According to ML-r2SCAN+rVV10 with HSE06 band edges, the BeS(110)/BaMg<sub>2</sub>Sb<sub>2</sub>(0001) heterojunction has a valence band offset of BeS with respect to BaMg<sub>2</sub>Sb<sub>2</sub> of -2.46 eV.
According to ML-r2SCAN+rVV10 with HSE06 band edges, the LiOH(001)/Cs<sub>2</sub>HgO<sub>2</sub>(110) heterojunction has a valence band offset of LiOH with respect to Cs<sub>2</sub>HgO<sub>2</sub> of -1.56 eV.
According to ML-r2SCAN+rVV10 with HSE06 band edges, P4/nmm BaHCl(001) on I4/mmm Ca4Sb2O(001), fit 2 has a valence band offset of BaHCl with respect to Ca<sub>4</sub>Sb<sub>2</sub>O of -2.80 eV.
According to ML-r2SCAN+rVV10 with HSE06 band edges, the cubic GeTe(100)/SrCaSn(101) heterojunction has a valence band offset of GeTe with respect to SrCaSn of 0.21 eV.
At the ML-r2SCAN+rVV10 with HSE06 band edges level, Cmcm CaSO4(100) on Fm-3m Li2Se(111) shows a valence band offset of CaSO<sub>4</sub> with respect to Li<sub>2</sub>Se of -3.82 eV.
According to ML-r2SCAN+rVV10 with HSE06 band edges, the CaPdF<sub>6</sub>(11-20)/Sr<sub>3</sub>SiO<sub>5</sub>(101) heterojunction has a valence band offset of CaPdF<sub>6</sub> with respect to Sr<sub>3</sub>SiO<sub>5</sub> of -2.72 eV.
At the ML-r2SCAN+rVV10 with HSE06 band edges level, the ZnF<sub>2</sub>(100)/CuAlSe<sub>2</sub>(101) heterojunction shows a valence band offset of ZnF<sub>2</sub> with respect to CuAlSe<sub>2</sub> of -4.49 eV.
According to ML-r2SCAN+rVV10 with HSE06 band edges, the SrBiO<sub>3</sub>(011)/Cu<sub>2</sub>O(111) heterojunction has a valence band offset of SrBiO<sub>3</sub> with respect to Cu<sub>2</sub>O of 0.03 eV.
At the ML-r2SCAN+rVV10 with HSE06 band edges level, Cmcm CaSO4(100) on Fd-3m Si(111) shows a valence band offset of CaSO<sub>4</sub> with respect to Si of -4.65 eV.
At the ML-r2SCAN+rVV10 with HSE06 band edges level, the YPtSb(100)/ScAlN<sub>2</sub>(110) [wurtzite (10-10)] heterojunction shows a valence band offset of YPtSb with respect to ScAlN<sub>2</sub> of 2.58 eV.
According to ML-r2SCAN+rVV10 with HSE06 band edges, Pbca PdSe2(001) on Pna21 ZnGeN2(010) has a valence band offset of PdSe<sub>2</sub> with respect to ZnGeN<sub>2</sub> of 1.39 eV.
According to ML-r2SCAN+rVV10 with HSE06 band edges, R-3m Sb2Te3(0001) on I-4 ZnIn2Te4(100) has a valence band offset of Sb<sub>2</sub>Te<sub>3</sub> with respect to ZnIn<sub>2</sub>Te<sub>4</sub> of 1.02 eV.